VN₂ (I4/mmm, tetragonal)
functional: ML-r2SCAN, quasi-harmonic to first order
direction-averaged linear expansion coefficient αL(300 K) computed with the r2SCAN functional: 8 ×10⁻⁶ K⁻¹